Surrogate-model predictions

compound	theory	remark	reversible work per unit area to separate the interface into two free surfaces [J m⁻²]
Ag(111) on ZrC(110) (rock salt structure)	estimated r2SCAN+rVV10	this method has passed no lab check, and failed one on pairs that react	2.59